Estimated by a model fitted to DFT

[ML-r2SCAN meta-GGA] 4H-silicon carbide [P63mc], diffusion of the Fe(Si)-V(Si) complex, charge state +3: migration barrier = 5.32 eV